Estimates for ideal, clean interfaces

Formula, Functional, Interface separation energy [J/m^2]
tetragonal AlInAs₂(001) [zincblende (100)]/orthorhombic Sr₂Sn(001) junction, ML-r²SCAN+rVV10, 1.27
WC-type ZrTe(11-20)/fcc Al(100) junction, ML-r²SCAN+rVV10, 1.44